Output of a DFT surrogate for known or invented materials.

Within ML-r²SCAN, amorphous Fe-Ni-Co-In (14 at.% Ni, 10 at.% Co and 9 at.% In, balance Fe) (remark: a learned potential made the glass; the modulus is about 15% above a fully relaxed glass's) is found to have a modulus of elasticity of 127 GPa.
amorphous Co-Y-B-Ga (20 at.% Y, 17 at.% B and 7 at.% Ga, balance Co) was studied in ML-r²SCAN (remark: a learned potential made the glass; the modulus is about 15% above a fully relaxed glass's), where its modulus of elasticity equals 104 GPa.
amorphous Ni-Si-Co (23 at.% Si and 4 at.% Co, balance Ni) was studied in ML-r²SCAN (remark: a learned potential made the glass; the modulus is about 15% above a fully relaxed glass's), where its modulus of elasticity equals 130 GPa.
amorphous aluminum silicon tin oxide (Si/(Al+Si+Sn) = 0.36, Sn/(Al+Si+Sn) = 0.14) was studied in ML-r2SCAN+rVV10 (remark: a learned potential made the glass), where its modulus of elasticity equals 107 GPa.
amorphous yttrium magnesium oxide (Mg/(Y+Mg) = 0.29) was studied in ML-r2SCAN+rVV10 (remark: a learned potential made the glass), where its modulus of elasticity equals 113 GPa.
amorphous Co-B-Pb-Mo (28 at.% B, 20 at.% Pb and 6 at.% Mo, balance Co) was studied in ML-r²SCAN (remark: a learned potential made the glass; the modulus is about 15% above a fully relaxed glass's), where its modulus of elasticity equals 88 GPa.
Within ML-r2SCAN+rVV10, amorphous Al12Ge16Te27Se45 (remark: a learned potential made the glass) is found to have a modulus of elasticity of 20.6 GPa.
amorphous Se-Sn-Ag (33 at.% Sn and 24 at.% Ag, balance Se) was studied in ML-r2SCAN+rVV10 (remark: a learned potential made the glass), where its modulus of elasticity equals 32.1 GPa.
amorphous TeTaON (24.7 at.% Te, 8.7 at.% Ta, 57.2 at.% O and 9.3 at.% N) was studied in ML-r2SCAN+rVV10 (remark: a learned potential made the glass), where its modulus of elasticity equals 58 GPa.
amorphous C-N-Ta-H (19 at.% N, 17 at.% Ta and 9 at.% H, balance C, 2.856 g/cc) was studied in ML-r2SCAN+rVV10 (remark: a learned potential made the glass), where its modulus of elasticity equals 395 GPa.
Within ML-r2SCAN+rVV10, amorphous zinc gallium hafnium oxide (Ga/(Zn+Ga+Hf) = 0.39, Hf/(Zn+Ga+Hf) = 0.19) (remark: a learned potential made the glass) is found to have a modulus of elasticity of 107 GPa.
Within ML-r2SCAN+rVV10, amorphous Ge33Se67 (remark: a learned potential made the glass) is found to have a modulus of elasticity of 15.3 GPa.